Q: What does ML-r²SCAN+rVV10 give for an Al(111) coating on delafossite-structured PtCoO2(11−20) (remark: this method failed a lab check)?
A: The separation work is 3.10 J m⁻².

Q: What does ML-r²SCAN+rVV10 give for the (0001) surface of LaYSi2O7 [P-62c]?
A: The surface formation energy is 1.50 J m⁻².

Task: estimate the ML-HSE06 + spin-orbit coupling result for the junction between Zn0.625Hg0.375Te and Mg0.75Cd0.25Te on InP(001) (remark: this method failed a lab check).
Answer: valence band discontinuity ΔE_v (positive if higher in the first layer) 0.69 eV

Task: estimate the ML-r²SCAN+rVV10 result for the neutral V_{Te} defect in Mg3HgTe4 [P-43m] (Te-rich).
Answer: formation enthalpy 2.54 eV

Task: estimate the ML-r²SCAN result for Ni53B24Al23 glass (remark: a learned potential made the glass; the modulus is about 15% above a fully relaxed glass's).
Answer: E-modulus 156 GPa

Q: What does ML-r²SCAN+rVV10 give for amorphous Se46As27Ge18S9 (remark: a learned potential made the glass)?
A: The energy of formation ΔE_f is -0.11 eV/atom.

Q: What does ML-HSE06 with spin-orbit coupling where it matters, over all directions give for Na6ZnS6O [Cmc21] (carriers: electrons)?
A: The CBM effective mass is 0.59 m₀.

Q: What does ML-r²SCAN give for the W host with O solute at T = 600 K?
A: The segregation free energy at grain boundaries (ΔF_seg) is -3.16 eV.

Q: What does ML-r²SCAN give for TiCoGa5 [P4/mmm]?
A: The bulk modulus B_0 is 121 GPa.

Q: What does ML-r²SCAN+U give for Cs3Mg2F7 [I4/mmm]?
A: The estimated energy gap is 7.14 eV.

Q: What does ML-r²SCAN with HSE06 band edges give for the In_{i} defect in InAlO3 [R-3] (in the growth that favours it most) (remark: further charges may be stable)?
A: The defect formation energy with E_F halfway between the VBM and CBM is 2.27 eV.

Q: What does ML-r²SCAN give for BaSrHgSn [F-43m] (temperature: 300)?
A: The mean κ_lat at room temperature with no phonon–isotope scattering (r2SCAN phonon BTE) is 0.74 W/(m·K).